At the ML-hybrid DFT (HSE06) level, AgAlTe2 (C2) shows an estimated band gap of 2.01 eV.
At the ML-r2SCAN+rVV10 level, (TiO2)0.844(La2O3)0.087(Ta2O5)0.069 glass (remark: a learned potential made the glass) shows a formation energy of -3.37 eV/atom.